crystal & space group & functional & result \\
\hline
orthorhombic As1 Hg1 O4 Sb1 & #63 & ML-r²SCAN, quasi-harmonic to first order & average linear CTE at 300 K (r2SCAN) 13.7 10⁻⁶/K \\
tetragonal As6 B6 Ni23 Sc3 & #123 & ML-DFT-r2SCAN & average linear thermal expansion coefficient at 300 K 11.2 10⁻⁶/K \\
cubic AcN (actinium mononitride) & #225 & ML-r²SCAN, quasi-harmonic to first order & average linear CTE at 300 K (r2SCAN) 12.3 10⁻⁶/K \\
cubic Y-Pd-In compound YPd2In & #225 & ML-r²SCAN, quasi-harmonic to first order & average linear CTE at 300 K (r2SCAN) 17.0 10⁻⁶/K \\
Ba3Ga5 & Cmcm & ML-r²SCAN, quasi-harmonic to first order & average linear CTE at 300 K (r2SCAN) 19.2 10⁻⁶/K \\
hexagonal tantalum niobium silicide TaNbSi4 & #180 & ML-r²SCAN, quasi-harmonic to first order & average linear CTE at 300 K (r2SCAN) 7.5 10⁻⁶/K \\
ScNbCoB6 & Pmma & ML-r²SCAN, quasi-harmonic to first order & average linear CTE at 300 K (r2SCAN) 6.1 10⁻⁶/K \\
VNi2Bi & P4/nmm & ML-r²SCAN, quasi-harmonic to first order & average linear CTE at 300 K (r2SCAN) 15.3 10⁻⁶/K \\
monoclinic Y-Zn-In-Ag compound Y4ZnIn32Ag & #10 & ML-r²SCAN, quasi-harmonic to first order & average linear CTE at 300 K (r2SCAN) 19.1 10⁻⁶/K \\
monoclinic samarium bismuth telluride SmBiTe3 & #8 & ML-DFT-r2SCAN & average linear thermal expansion coefficient at 300 K 13.6 10⁻⁶/K \\
rhombohedral titanium iron oxide TiFeO3 & #148 & ML-r²SCAN, quasi-harmonic to first order & average linear CTE at 300 K (r2SCAN) 8.2 10⁻⁶/K \\
monoclinic Ge1 Se2 Sr1 & #6 & ML-r²SCAN+rVV10, quasi-harmonic to first order & average linear CTE at 300 K (r2SCAN) 12.3 10⁻⁶/K \\